Approximate values from a learned model for materials that may not exist

Calculations on the (11-20) surface plane of NiZnSb2 [P-3m1] with ML-DFT (r2SCAN) yield a surface energy of 0.7 J/m².

Calculations on the a-Sr0.8Hf0.2S1.2/4H-SiC interface with ML-r2SCAN with hybrid band edges (remark: a learned potential made the glass; this method failed a lab check) yield an electron barrier of 0.0 eV.

Calculations on CaTa2Rh2 [I4/mmm] with ML-DFT (r2SCAN) yield a shear modulus of 49 GPa.

Calculations on a-FeSiBP (atomic ratio Fe:Si:B:P = 28:11:6:55) with ML-DFT (r2SCAN) (remark: a learned potential made the glass) yield a formation energy of -0.2 eV/atom.

Calculations on Ni3Sn4(100) grown on Ta2C(0001) with ML-r2SCAN+rVV10 (remark: this method failed a lab check) yield a work of separation of 4.0 J/m².

With ML-r2SCAN+rVV10, we obtain for Cs2PtC2(10-10) grown on SiC2N4(110) (remark: this method failed a lab check) a work of separation of 0.3 J/m².

With ML-DFT (r2SCAN), we obtain for the (10-2) surface plane of Ca2ZnN2 [P21/c] an ionization energy of 2.9 eV.

With ML-DFT (r2SCAN), we obtain for H in Cu at 700 K a free energy of segregation to grain boundaries of -0.2 eV.

Calculations on Zr2RuPdBi2 [I-42d] with ML-DFT (r2SCAN) yield a predicted band gap of 0.8 eV.

Calculations on Al/Sc site exchange in Pr3Sc2Al3O12 [Ia-3d] (charge: 0) with ML-DFT (r2SCAN) yield an energy to exchange two nearby atoms of 1.1 eV.

With ML-r2SCAN+rVV10 with HSE06 band edges, we obtain for YNiSb(110) deposited on Ba3SiO5(112) a valence offset (film less substrate) of 2.7 eV.

With ML-r2SCAN+rVV10, we obtain for 1L TiS3/RhTe2 a unrelaxed work of separation of 0.3 J/m².

Calculations on a-LaGaAs (atomic ratio La:Ga:As = 28:25:47) with ML-r2SCAN+rVV10 (remark: a learned potential made the glass) yield a formation energy of -0.9 eV/atom.

Calculations on Sr5Sn2Bi [I4/mcm] with ML-DFT (r2SCAN) yield a plasma frequency of 0.5 eV.

Calculations on Si3Ge(210) [diamond structure (310)] grown on hexagonal BN(0001), fit 2 with ML-r2SCAN+rVV10 (remark: this method failed a lab check) yield a work of separation of 0.3 J/m².

Calculations on TiOF [Pmn21] with ML-DFT (r2SCAN) yield a formation energy of -3.4 eV per atom.